Estimated by a model fitted to DFT

Q: What does ML-r2SCAN+rVV10 give for In(110) (I4/mmm) on top of SnSe(010) (Cmcm) (remark: this method failed a lab check: work of separation)?
A: The ideal work of separation (W_sep) is 0.54 J/m2.

Task: estimate the ML-r2SCAN+rVV10 result for YGe₃(010) (Cmcm) on top of Zr₅Te₄(100) (I4/m).
Answer: ideal work of separation (W_sep) 0.94 J/m2

Q: What does ML-r2SCAN+rVV10 give for ZrO₂(110) (Fm3̄m) on top of GdTaO₄(001) (P2/c)?
A: The ideal work of separation (W_sep) is 1.59 J/m2.

Q: What does ML-r2SCAN+rVV10 give for B₆As(101̄1) (R3̄m) on top of BaF₂(110) (Fm3̄m)?
A: The ideal work of separation (W_sep) is 0.42 J/m2.

Q: What does ML-r2SCAN+rVV10 give for R-3 CrCl3(0001) on Cm InGa3N4(010) [wurtzite (11-20)]?
A: The ideal work of separation (W_sep) is 0.34 J/m2.

Q: What does ML-r2SCAN+rVV10 give for Te₂SO₇(010) (Pmn2₁) on top of RbAu(110) (Pm3̄m)?
A: The ideal work of separation (W_sep) is 0.41 J/m2.

Q: What does ML-r2SCAN+rVV10 give for Ga(010) on PdSi(011) (remark: this method has passed no lab check, and failed one on pairs that react)?
A: The separation work is 2.02 J/m2.

Task: estimate the ML-r2SCAN+rVV10 result for Ni₃Sn₄(001) (C2/m) on top of CuAl₂(110) (I4/mcm).
Answer: ideal work of separation (W_sep) 2.07 J/m2

Q: What does ML-r2SCAN+rVV10 give for Pm-3m FeNi3(111) on Pm-3m YZn(111)?
A: The ideal work of separation (W_sep) is 3.35 J/m2.

Q: What does ML-r2SCAN+rVV10 give for Ce(111) on YAlO₃(001) (remark: this method failed a lab check: a work of adhesion's change between two substrates)?
A: The separation work is 1.88 J/m2.

Q: What does ML-r2SCAN+rVV10 give for PdCu₃(110) (Pm3̄m) on top of BaWO₄(101) (I4₁/a) (remark: this method failed a lab check: work of separation)?
A: The ideal work of separation (W_sep) is 0.79 J/m2.

Task: estimate the ML-r2SCAN+rVV10 result for Zr(0001) (P6₃/mmc) on top of NbPd₃(112) (I4/mmm).
Answer: ideal work of separation (W_sep) 4.18 J/m2

Q: What does ML-r2SCAN+rVV10 give for Zn(0001) on NbN(001) (remark: this method has passed no lab check, and failed one on pairs that react)?
A: The separation work is 1.28 J/m2.

Task: estimate the ML-r2SCAN+rVV10 result for Fd-3m YRh2(111) on Im-3m Ra(110).
Answer: ideal work of separation (W_sep) 1.7 J/m2

Task: estimate the ML-r2SCAN+rVV10 result for BaSe₃(100) (P4̄2₁m) on top of InGaZnO₄(112̄0) (R3m).
Answer: ideal work of separation (W_sep) 0.84 J/m2

Q: What does ML-r2SCAN+rVV10 give for Na₂Se(110) (Fm3̄m) on top of Rb₂PtCl₆(110) (Fm3̄m)?
A: The ideal work of separation (W_sep) is 0.32 J/m2.